Q: What does ML-r²SCAN give for YSi₃ on an amorphous Al₂O₃ substrate (remark: a learned potential made the glass; this method failed a lab check)?
A: The effective work function is 3.73 eV.